README: all listed values are machine-learned estimates of what the stated method would give and should not be cited as calculations or measurements. Some random noise has been added.

Turning to an interface between Pt and Si(001) containing beryllium on a host lattice site (remark: an idealized interface), the ML-DFT-r2SCAN interface segregation energy (lowest-energy interface site minus semiconductor bulk site) amounts to about -1.80 eV.
Within the ML-DFT-r2SCAN approximation, the segregation energy (dopant energy at the best interface site minus that inside the semiconductor) for beryllium on the Si sublattice at the interface that Si(001) forms with HfGe (remark: an idealized interface) takes the value -2.1 eV.
In the ML-DFT-r2SCAN description of the Ti_i defect in the interfacial region of Zn/SiGe(001) (remark: an idealized interface), the best-site segregation energy (interface minus semiconductor interior) is about -2.1 eV.
ML-DFT-r2SCAN | a single palladium interstitial at the interface between Cd and Si(110) (remark: an idealized interface) | interfacial segregation energy (energy at the preferred interface site, taking the semiconductor interior as zero) | -1.7 eV
The interface segregation energy (lowest-energy interface site minus semiconductor bulk site) obtained with ML-DFT-r2SCAN for tin at a site normally held by Ge at the interface between Mo and Ge(001) (remark: an idealized interface) is 0.01 eV.
For the segregation energy (dopant energy at the best interface site minus that inside the semiconductor) of a single carbon interstitial located at the SiGe(110)/CoSi (FeSi type) boundary (remark: an idealized interface), ML-DFT-r2SCAN yields about -2.60 eV.
In the ML-DFT-r2SCAN description of the ErBi/Si(111) heterointerface hosting boron at an interstitial site (remark: an idealized interface), the segregation energy (minimum dopant energy over interface sites minus its energy within the semiconductor) is -2.87 eV.
Within the ML-DFT-r2SCAN approximation, the segregation energy (final minus initial energy as the dopant leaves the semiconductor interior for the best interface site) for silver at an interstitial site at the interface of Si(110) with an overlayer of HfGe2 (C49) (remark: an idealized interface) takes the value -1.8 eV.
